ML-r2SCAN+rVV10 predicts that Ba2RhP (Amm2) has an estimated electronic band gap of 0.0 eV.
ML-DFT-r2SCAN gives AgCuAsSe4 (I-4) an estimated electronic band gap of 0.0 eV.
ML-r2SCAN+U predicts that Fe17Ti11O42 (P1) has an estimated electronic band gap of 0.8 eV.
ML-DFT-r2SCAN predicts that Sc4CuIrPd (R-3m) has an estimated electronic band gap of 0.0 eV.
ML-DFT-r2SCAN gives Y3V2O7 (I4/mmm) an estimated electronic band gap of 0.0 eV.
ML-r2SCAN+rVV10 gives RbCuPu2Fe8 (P2/m) an estimated electronic band gap of 0.0 eV.
ML-DFT-r2SCAN gives Sr3ZnSi2 (Pnma) an estimated electronic band gap of 0.0 eV.
ML-r2SCAN+rVV10 gives AcCrLa14Te24 (Cm) an estimated electronic band gap of 0.5 eV.
ML-DFT-r2SCAN predicts that CuZn2Al (R3m) has an estimated electronic band gap of 0.0 eV.
ML-DFT-r2SCAN gives Zr3Ti2S6 (R-3) an estimated electronic band gap of 0.0 eV.
ML-r2SCAN+rVV10 predicts that C12H17MnN3 (C2/c) has an estimated electronic band gap of 2.3 eV.
ML-DFT-r2SCAN gives Gd7InN24O72 (C2) an estimated electronic band gap of 3.5 eV.
ML-r2SCAN+U gives Ta3V6Cr2AuO18 (P-1) an estimated electronic band gap of 0.6 eV.
ML-DFT-r2SCAN gives ordered Au5Sb2.5P1.5 (P-1) an estimated electronic band gap of 0.0 eV.
ML-DFT-r2SCAN predicts that In9Ga9Co5Rh7Au3 (P3m1) has an estimated electronic band gap of 0.0 eV.
ML-DFT-r2SCAN predicts that LaNb2Sn (P4/mmm) has an estimated electronic band gap of 0.0 eV.
ML-DFT-r2SCAN predicts that NbNi6Cu (P-6m2) has an estimated electronic band gap of 0.0 eV.
ML-r2SCAN+rVV10 predicts that Sc8Al4Ge3Sb6Se3 (Cc) has an estimated electronic band gap of 0.0 eV.
ML-r2SCAN+rVV10 gives Tl6SnPtSe5 (Pnnm) an estimated electronic band gap of 0.1 eV.
ML-DFT-r2SCAN gives RhPtSn (P63/mmc) an estimated electronic band gap of 0.0 eV.
ML-DFT-r2SCAN gives Sc6Zn2Al (Immm) an estimated electronic band gap of 0.0 eV.
ML-DFT-r2SCAN predicts that Rb6CaO4 (P63mc) has an estimated electronic band gap of 2.0 eV.
ML-DFT-r2SCAN gives MgAsPO6 (R3m) an estimated electronic band gap of 3.5 eV.
ML-DFT-r2SCAN predicts that Ba2Ni2Ge (R-3m) has an estimated electronic band gap of 0.0 eV.